{"formula": "amorphous Ge16Te51Si33", "xc": "ML-r2SCAN+rVV10", "remark": "a learned potential made the glass", "energy of formation [eV per atom]": 0.0}
{"formula": "a-C₀.₆₈H₀.₃₂ (mass density 2.661 g cm⁻³)", "xc": "ML-r2SCAN+rVV10", "remark": "a learned potential made the glass", "energy of formation [eV per atom]": 0.3}
{"formula": "amorphous As34Ge11Te37S18", "xc": "ML-r2SCAN+rVV10", "remark": "a learned potential made the glass", "energy of formation [eV per atom]": 0.0}
{"formula": "a-GeO₂-WO₃-SnO₂ (molar ratio 48:28:24)", "xc": "ML-r2SCAN+rVV10", "remark": "a learned potential made the glass", "energy of formation [eV per atom]": -1.8}
{"formula": "amorphous Sb54Se32Te14", "xc": "ML-r2SCAN+rVV10", "remark": "a learned potential made the glass", "energy of formation [eV per atom]": -0.1}
{"formula": "a-SnO₂-Ga₂O₃-In₂O₃-ZnO (molar ratio 67.9:16.4:9.4:6.3)", "xc": "ML-r2SCAN+rVV10", "remark": "a learned potential made the glass", "energy of formation [eV per atom]": -1.8}
{"formula": "a-Ta₂O₅-SiO₂ (molar ratio 35.1:64.9)", "xc": "ML-r2SCAN+rVV10", "remark": "a learned potential made the glass", "energy of formation [eV per atom]": -3.0}
{"formula": "amorphous Ni88N12", "xc": "ML-r2SCAN", "remark": "a learned potential made the glass", "energy of formation [eV per atom]": 0.2}